Within ML-DFT-PBEsol, CsCa8Ga9Ta2Ge6TeO42 in C2, No. 5 is found to have a density of 5.07 g/cm³.